Crystal, Functional, d_min (film–substrate) [Å]
B13C2(01-12)/ScPtSb(110), ML-r²SCAN+rVV10, 2.1